Estimated by a model fitted to DFT

formula	space group	case	theory	remark	result
baddeleyite (ZrO2)	-	substitutional Sn on the Zr sublattice beside Ga in place of one Zr atom	ML-estimated HSE06	-	pair binding energy (Ga_Zr(+1) + Sn_Zr(0) → Ga_Zr–Sn_Zr(+1)) 0.3 eV
HfZrO4	Pc	Ag occupying one Zr site immediately neighbouring C substituting for O, an ordered alloy	ML-estimated HSE06	shallow levels aren't counted	+3/+1 thermodynamic level below the CBM 2.95 eV
rutile SnO2	P42/mnm	substitutional Cd on the Sn sublattice paired with an extra, interstitial H atom	ML-estimated HSE06	-	energy lowering upon pairing, Cd_Sn(-2) + H_i(+1) → Cd_Sn–H_i(-1) 1.33 eV
ZrSiO4	I41/amd	substitutional Hf on the Zr sublattice next to a N interstitial	surrogate HSE06	shallow levels aren't counted	E_C − ε(+1/0) 3.88 eV